Estimated by a model fitted to DFT

Formula, Functional, Remark, Work of separation [J/m²]
Cr(110) on Ti2N(101) (anti-rutile structure), ML-predicted r²SCAN+rVV10, "this method has passed no lab check, and failed one on pairs that react", 3.13
Fm-3m Rb2TeCl6(111) on P63/mmc MnTe(0001), ML-predicted r²SCAN+rVV10, -, 0.2